Crystal	Symmetry	System	Method	Result
hexagonal Bi2Ta3Se6	P6_3/mcm, #193	-	ML-r²SCAN+rVV10	dip position in the reflection spectrum 500 nm
Ru2VO3(PO4)	Cm	(010) surface	ML-r²SCAN+U	mean in-plane tensile surface stress 0.2 N/m
monoclinic EuNbSi2Hg6O11	Pc, #7	-	ML-r²SCAN	vibrational free energy at 298 K 11 meV atom⁻¹
tetragonal BaMn4As2Se2	I4/mmm, #139	-	ML-r²SCAN+rVV10	min(E_non-FM) − E_FM -426 meV per magnetic atom